Machine-learning estimates (not simulated directly)

ML-r2SCAN+rVV10 with HSE06 band edges predicts that WS₂(0001) with a SiSe₂(110) overlayer has a valence band discontinuity ΔEv (positive if higher in SiSe₂) of -0.9 eV.
ML-r2SCAN+rVV10 with HSE06 band edges gives Ca₂SnO₄(101) with a ZnGa₂Se₄(100) overlayer a valence band discontinuity ΔEv (positive if higher in ZnGa₂Se₄) of 0.5 eV.
ML-r2SCAN+rVV10 with HSE06 band edges gives F-43m ZnTe(110) on F-43m BeTe(110) a valence band discontinuity ΔEv (positive if higher in ZnTe) of 0.0 eV.
ML-r2SCAN+rVV10 with HSE06 band edges gives CaPtO₃(010) with a Ba₃In₂O₆(001) overlayer a valence band discontinuity ΔEv (positive if higher in Ba₃In₂O₆) of -0.2 eV.
ML-r2SCAN+rVV10 with HSE06 band edges predicts that Cmcm La3TaO7(001) on I41/a SrAu2O4(110) has a valence band discontinuity ΔEv (positive if higher in La₃TaO₇) of 0.0 eV.
ML-r2SCAN+rVV10 with HSE06 band edges gives NiSi₃P₄(102) with a LaYO₃(100) overlayer a valence band discontinuity ΔEv (positive if higher in LaYO₃) of -3.2 eV.
ML-r2SCAN+rVV10 with HSE06 band edges predicts that Fm-3m K2Te(110) on F-43m BeSe(110) has a valence band discontinuity ΔEv (positive if higher in K₂Te) of 0.2 eV.
ML-r2SCAN+rVV10 with HSE06 band edges predicts that RbSmS₂(10-11) with a RbF(100) overlayer, lattice match 2 (remark: 4f levels left out) has a valence band discontinuity ΔEv (positive if higher in RbF) of -2.3 eV.
ML-r2SCAN+rVV10 with HSE06 band edges gives monoclinic ZrO₂(111) with a TlErS₂(0001) overlayer (remark: 4f levels left out) a valence band discontinuity ΔEv (positive if higher in TlErS₂) of 3.8 eV.
ML-r2SCAN+rVV10 with HSE06 band edges gives CrN(100) with a trigonal Si₃N₄(10-10) overlayer a valence band discontinuity ΔEv (positive if higher in Si₃N₄) of -1.0 eV.
ML-r2SCAN+rVV10 with HSE06 band edges predicts that P-43m Cu3NbS4(110) on I4/m In2Te5(101) has a valence band discontinuity ΔEv (positive if higher in Cu₃NbS₄) of -0.2 eV.
ML-r2SCAN+rVV10 with HSE06 band edges gives Cs₂O(0001) with a RbDyS₂(0001) overlayer (remark: 4f levels left out) a valence band discontinuity ΔEv (positive if higher in RbDyS₂) of -0.8 eV.
ML-r2SCAN+rVV10 with HSE06 band edges predicts that I-42d AgGaS2(101) on P-4m2 Ga2AsP(001) [zincblende (100)] has a valence band discontinuity ΔEv (positive if higher in AgGaS₂) of -0.9 eV.
ML-r2SCAN+rVV10 with HSE06 band edges gives MgTe(10-10) with a Li₂S(110) overlayer, lattice match 2 a valence band discontinuity ΔEv (positive if higher in Li₂S) of -1.0 eV.
ML-r2SCAN+rVV10 with HSE06 band edges predicts that RuTe₂(110) with a LiI(100) overlayer has a valence band discontinuity ΔEv (positive if higher in LiI) of -1.2 eV.
ML-r2SCAN+rVV10 with HSE06 band edges predicts that YScO₃(100) with a NbFeSb(110) overlayer has a valence band discontinuity ΔEv (positive if higher in NbFeSb) of 3.4 eV.
ML-r2SCAN+rVV10 with HSE06 band edges predicts that cubic CdS(110) with a ZnTiO₃(0001) overlayer has a valence band discontinuity ΔEv (positive if higher in ZnTiO₃) of -1.1 eV.
ML-r2SCAN+rVV10 with HSE06 band edges gives BeF₂(10-10) with a Cu₂O(110) overlayer a valence band discontinuity ΔEv (positive if higher in Cu₂O) of 6.0 eV.
ML-r2SCAN+rVV10 with HSE06 band edges predicts that Ca₂V₂O₇(101) with a BiGaO₃(001) overlayer has a valence band discontinuity ΔEv (positive if higher in BiGaO₃) of 1.3 eV.
ML-r2SCAN+rVV10 with HSE06 band edges predicts that WSe₂(0001) with a PbSe(100) overlayer has a valence band discontinuity ΔEv (positive if higher in PbSe) of 0.6 eV.
ML-r2SCAN+rVV10 with HSE06 band edges predicts that AlAs(110) with a SrSb₂O₆(11-20) overlayer has a valence band discontinuity ΔEv (positive if higher in SrSb₂O₆) of -3.4 eV.
ML-r2SCAN+rVV10 with HSE06 band edges gives ScNiBi(110) with a CaSb₂O₆(10-11) overlayer a valence band discontinuity ΔEv (positive if higher in CaSb₂O₆) of -4.3 eV.
ML-r2SCAN+rVV10 with HSE06 band edges gives BaSnO₃(100) with a La₃TaO₇(110) overlayer a valence band discontinuity ΔEv (positive if higher in La₃TaO₇) of 0.8 eV.
ML-r2SCAN+rVV10 with HSE06 band edges predicts that PbClF(001) with a CaF₂(110) overlayer has a valence band discontinuity ΔEv (positive if higher in CaF₂) of -1.0 eV.